Surrogate-model predictions

Compound & Space group & System & Theory & Result \\
\hline
4H-SiC & P63mc & complex of substitutional zinc on the carbon sublattice and interstitial manganese & ML-predicted HSE06 & binding energy evaluated at the conduction band's bottom 0.86 eV \\
monoclinic HfO2 & P21/c & interstitial Cr next to interstitial Fe & ML-HSE06 & binding energy for all-neutral constituents 0.62 eV \\
α-quartz SiO2 & - & complex of the Cu_i defect and an extra Cu atom between lattice sites at nearest-neighbour separation & ML-predicted HSE06 & binding energy at E_F = the conduction band's bottom 0.05 eV \\
diamond cubic Si & - & Bi on the Si site paired with a K_i interstitial & estimated HSE06 & binding energy for Bi_Si(0) + K_i(+1) + e⁻ → Bi_Si–K_i(0) 0.11 eV \\
monoclinic ZrO2 & - & silicon at an oxygen site paired with silicon on the zirconium site & ML-predicted HSE06 & binding energy with the Fermi level at mid-gap 3.01 eV \\